Estimated by a model fitted to DFT

Sr(10-10)/ZrGe(010)
functional: surrogate r2SCAN+rVV10
work of separation: 1.71 J/m²

triclinic HfZrO4(001) [baddeleyite (001)]/ZnAl2S4(100)
functional: surrogate r2SCAN+rVV10
work of separation: 1.34 J/m²

YAg(110)/Ni3Si(100)
functional: surrogate r2SCAN+rVV10
work of separation: 3.74 J/m²

R-3 MgTiO3(10-14) on Fd-3m Y2Ti2O7(110)
functional: surrogate r2SCAN+rVV10
work of separation: 1.07 J/m²

RbErO2(10-14)/LiZnN(110)
functional: surrogate r2SCAN+rVV10
work of separation: 1.13 J/m²

Pnma Ni3B(001) on C2/m Zn2V2O7(111)
functional: surrogate r2SCAN+rVV10
remark: this method failed a lab check: work of separation
work of separation: 1.79 J/m²

TaAs2(10-1)/NbP(001)
functional: surrogate r2SCAN+rVV10
work of separation: 3.31 J/m²

Nb(110) in contact with TiSi2(111) (C54 type)
functional: surrogate r2SCAN+rVV10
remark: this method has passed no lab check, and failed one on pairs that react
work of separation: 3.73 J/m²

NiAl(110) in contact with C49-structured ZrSi2(001)
functional: surrogate r2SCAN+rVV10
remark: this method has passed no lab check, and failed one on pairs that react
work of separation: 2.71 J/m²

CdAs2O6(10-10)/Sr4As2O(001)
functional: surrogate r2SCAN+rVV10
work of separation: 1.53 J/m²

Pnma NiSi(111) on Pm-3m YbIn(110)
functional: surrogate r2SCAN+rVV10
work of separation: 2.67 J/m²

P-6m2 NbN(10-10) on Pm-3m TiTc(111)
functional: surrogate r2SCAN+rVV10
work of separation: 3.31 J/m²

Pm-3m CsPbF3(110) on C2/m SrBi2O4(100)
functional: surrogate r2SCAN+rVV10
work of separation: 0.22 J/m²

Ni(111) on Ti-ended Ti3SiC2(0001) (312 MAX structure)
functional: surrogate r2SCAN+rVV10
remark: this method has passed no lab check, and failed one on pairs that react
work of separation: 5.35 J/m²

Fm-3m CoSi2(110) on Pm-3m PdCu3(111)
functional: surrogate r2SCAN+rVV10
work of separation: 3.43 J/m²

Cu3VS4(110)/CaTiO3(100)
functional: surrogate r2SCAN+rVV10
work of separation: 0.89 J/m²